Calculated results with some random noise added

Crystal & Case & Theory & Remark & Result \\
\hline
α-Al2O3 & Hf_Al-Y_Al complex & approximate HSE06 & - & energy of the +1/0 transition above the valence band top 6.54 eV \\
monoclinic HfO2 & Ba atom occupying a Hf site next to a N atom occupying an O site & approximate HSE06 & Ba_Hf–N_O(+4) may not be converged; the host may rearrange around Ba_Hf–N_O(+3); the host may rearrange around Ba_Hf–N_O(+4) & ε(+4/+3) − E_V 0.09 eV \\
monoclinic ZrO2 & one Ta atom in place of a host Zr atom as a nearest neighbour of the Ca-on-Zr substitution & approximate HSE06 & - & transition level above valence band (-1/-2) 5.36 eV \\
β-Ga2O3 & one O atom in an interstitial position adjacent to a single S atom replacing O & approximate HSE06 & S_O–O_i(+4) can rearrange into a lower defect; S_O–O_i(+4) may not be converged; S_O–O_i(+2) has rearranged away from the named sites; the host may rearrange around S_O–O_i(+4) & location of ε(+4/+2) above the valence band edge 0.02 eV \\
Hf0.5Zr0.5O2 in hafnia's polar orthorhombic form, with Hf and Zr in alternate (001) planes & Ga_Hf-N_O pair & approximate HSE06 & - & transition level above valence band (+2/+1) 1.9 eV \\